{"compound": "SiLaYOxNy glass (Si:La:Y = 73:19:8, O:N = 69:31)", "method": "ML-HSE06", "remark": "a learned potential made the glass", "estimated band gap Eg including band-tail states [eV]": 4.50}
{"compound": "C10H10Co3N4O12", "space_group": "P21/c, #14", "method": "ML-r²SCAN+rVV10", "formation energy [eV per atom]": -0.75}